| Crystal | Symmetry | Method | Reflectance (λ = 450 nm) [%] |
|---|---|---|---|
| orthorhombic Zn₂Zr₂Ge | Cmmm | ML-DFT-r2SCAN | 49.0 |
| trigonal Li₆AgBa₂ | P-3m1 | ML-DFT-r2SCAN | 58.4 |
| Rb3Cu5Se5 | P-31m | ML-r2SCAN+rVV10 | 18.2 |
| tetragonal TiSiAs | P4/nmm | ML-DFT-r2SCAN | 53.0 |
| tetragonal InCaMg₂O | P4/mmm | ML-r2SCAN+rVV10 | 49.0 |
| cubic W₅RuIrNi | Fm-3m | ML-DFT-r2SCAN | 57.6 |
| tetragonal ordered MoAlGe₀.₅Si₀.₅ | P4mm | ML-DFT-r2SCAN | 47.1 |
| tetragonal ZnRhMg | P4/nmm | ML-DFT-r2SCAN | 48.6 |
| orthorhombic CuTaTi | Cmcm | ML-DFT-r2SCAN | 53.3 |
| hexagonal Ir₆HfAs₄ | P-6m2 | ML-DFT-r2SCAN | 48.6 |
| orthorhombic RhRuTi | Amm2 | ML-DFT-r2SCAN | 63.4 |
| Mg2Ni6B | Fm-3m | ML-DFT-r2SCAN | 49.6 |